Estimated by a model fitted to DFT

| Formula | Theory | Remark | Work of separation [J/m²] |
|---|---|---|---|
| Fm-3m TiN(100) on Pnma MoGe2(001) | estimated r2SCAN+rVV10 | - | 2.25 |
| Fd3̄m Si(100)/Pbcn Rh₂S₃(100) stack | estimated r2SCAN+rVV10 | - | 2.07 |
| Pm3̄m SrMg(100)/F4̄3m InAs(100) stack | estimated r2SCAN+rVV10 | this method failed a lab check: work of separation | 2.48 |